Estimates for ideal, clean interfaces

At the estimated r2SCAN+rVV10 level, a hexagonal Ti(0001)/delafossite PtCoO2(11-20) stack shows a work of separation of 5.16 J/m².